Values estimated by a neural network for materials that may not exist (not simulated directly)

the PdS2 monolayer/IrTe2 interface was studied in ML-r2SCAN+rVV10, where its unrelaxed work of separation equals 0.31 J/m². the Bi2Se3 monolayer/Cr(110) interface was studied in ML-r2SCAN+rVV10, where its unrelaxed work of separation equals 5.02 J/m². Within ML-r2SCAN+rVV10, the WS2 monolayer/As(0001) interface is found to have a unrelaxed work of separation of 0.27 J/m². the SnSe2 monolayer/Pb(110) interface was studied in ML-r2SCAN+rVV10, where its unrelaxed work of separation equals 0.70 J/m².